Machine-learned estimates follow: all values approximate what the named method would give, and none is a calculation or measurement. Some random noise has been added.

The predicted cumulative binding energy for the vacancy-dopant cluster In2MgV in Si (Fd-3m) (remark: all defects neutral), using ML-predicted HSE06, is 5.4 eV.
Density functional theory with ML-predicted r2SCAN+rVV10 puts the relaxed interfacial work of separation for the Sn(100)-on-SiO2(111) (α-cristobalite structure) interface carrying 8.6 atoms of O per square nanometre (remark: this method failed a lab check: a work of adhesion's change between two substrates) at 0.7 J/m².
Note that the ML-predicted r2SCAN work of separation (relaxed, with the impurity staying on whichever surface gives the lower energy) for Sn(100) deposited over S at 8.3 atoms per nm² on rock salt-type TaN(001) (remark: not checked against measurements) is 0.2 J/m2.
Based on ML-predicted HSE06, the pairwise binding energy for H substituting for O and a single P atom replacing O on neighbouring sites in α-quartz SiO2 (remark: all defects neutral) is estimated at 1.1 eV.
The ML-predicted HSE06 data give the pair dissociation energy (energy needed to split the neutral pair into isolated neutral defects) for a complex of a single N atom replacing O and an extra Fe atom between lattice sites at nearest-neighbour separation in ZnO (P63mc) as 2.3 eV.
In ML-predicted r2SCAN, the dopant segregation energy associated with RuO2 on SiGe(001) with substitutional C at the interface (remark: an idealized interface) is -0.4 eV.
Within ML-predicted HSE06, the pair binding strength (energy by which the neutral pair lies below its separate neutral constituents) for Br at a site normally held by N and substitutional C on the N site on neighbouring sites in bulk hexagonal BN comes to 5.0 eV.
For a system consisting of the first-neighbour pair formed by the Co_Ca substitutional defect and Zn at an interstitial site in CaF2, the ML-predicted HSE06 pair binding energy (energy of the isolated neutral defects minus that of the neutral pair) is 2.96 eV.
The entry for the complex formed when an extra Ti atom between lattice sites joins the As4V complex in germanium (remark: all defects neutral) records the ML-predicted HSE06 interstitial trapping energy as 2.2 eV.
Within ML-predicted HSE06, the neutral-pair binding energy (positive when the pair is more stable than its separate neutral parts) for the 1NN complex of a single Zn interstitial with an interstitial F atom in silicon comes to 1.19 eV.
[ML-predicted HSE06] The neutral-state binding energy for substitutional Pt on the W site in the first coordination shell of the H interstitial in WSe2 (P63/mmc) is about 1.4 eV.
Applied to SiGe, ordered as zinc blende (the real alloy is random) with H occupying one Si site sitting right next to the Ga_Ge substitutional defect (remark: all defects neutral), ML-predicted HSE06 gives the pair binding energy as about 0.94 eV.
